Rough figures, taken from calculations and perturbed at random.

The approximate r2SCAN meta-GGA result for the energy relative to the main interface site (in place of Si, in the third atomic layer of Si) of the Ge/Si(110) heterojunction with N on an interfacial Ge or Si site (1.59×10¹⁴ per cm²) (remark: another sort of site lies lower) is about 0.20 eV.
Checked the approximate r2SCAN meta-GGA energy relative to the main interface site (in place of Si, in the second atomic layer of Si) for substitutional Se on Ge or Si sites at the Si<sub>0.75</sub>Ge<sub>0.25</sub>/Si(110) interface (1.19×10¹⁴ per cm²) (remark: the alloy is an ordered stand-in) and got about 0.1 eV.
Turning to Cd in place of Al, Ga or In at the interface of In0.5Al0.5P on In0.5Ga0.5P(001) (1.55×10¹⁴ per cm²), the approximate r2SCAN meta-GGA energy relative to the main interface site (in place of Ga, in the second atomic layer of In0.5Ga0.5P) amounts to 0.1 eV.
Q: What is the approximate r2SCAN meta-GGA energy relative to the main interface site (in place of Al, in the second atomic layer of Al0.25Ga0.75As) for Mn in place of Al or Ga at the interface of Al0.25Ga0.75As on GaAs(001) (1.56×10¹⁴ per cm²)? A: 0.00 eV.
Property: energy relative to the main interface site (in place of Si, in the interior of Si); system: P in place of Ge or Si at the interface of Ge on Si(110) (1.59×10¹⁴ per cm²); approximate HSE06 hybrid DFT value: -0.01 eV.
Question: For S in place of N at the interface of Al0.25Ga0.75N on GaN(0001) (2.85×10¹⁴ per cm²), what is the energy relative to the main interface site (in place of N, in the interior of GaN) in approximate HSE06 hybrid DFT? Answer: about 0.00 eV.
Method: approximate r2SCAN meta-GGA; property: energy relative to the main interface site (in place of Al, in the interior of In0.5Al0.5As); structure: interfacial Zn occupying Al or In lattice sites in the In<sub>0.5</sub>Al<sub>0.5</sub>As/InP(001) heterostructure (1.43×10¹⁴ per cm²); value: 0.02 eV.
Note that the approximate r2SCAN meta-GGA energy relative to the main interface site (in place of As, in the interior of GaAs) for S in place of As or P at the interface of In0.5Ga0.5P on GaAs(001) (1.56×10¹⁴ per cm²) is 0.20 eV.
Approximate r2SCAN meta-GGA puts the energy relative to the main interface site (in place of In, in the interior of InP) for interfacial Cd occupying Ga or In lattice sites in the In<sub>0.5</sub>Ga<sub>0.5</sub>As/InP(001) heterostructure (1.43×10¹⁴ per cm²) at about 0.3 eV.
The entry for indium occupying the germanium site at the interface of GaAs grown on (001)-oriented germanium (1.55×10¹⁴ per cm²) records the approximate r2SCAN meta-GGA energy relative to the main interface site (in place of Ge, in the first atomic layer of Ge) as about 0.0 eV.
Entry for the fluorine interstitial defect at the interface formed by Si<sub>0.5</sub>Ge<sub>0.5</sub> on the (111) face of silicon (1.95×10¹⁴ per cm²) (remark: the alloy is an ordered stand-in): approximate r2SCAN meta-GGA energy relative to the main interface site (as an interstitial, in the interface) = 0.02 eV.
The energy relative to the main interface site (in place of P, in the interior of In0.5Al0.5P) for substitutional Te on the P site at the In<sub>0.5</sub>Al<sub>0.5</sub>P/In<sub>0.5</sub>Ga<sub>0.5</sub>P(001) interface (1.55×10¹⁴ per cm²), according to approximate r2SCAN meta-GGA, is 0.10 eV.
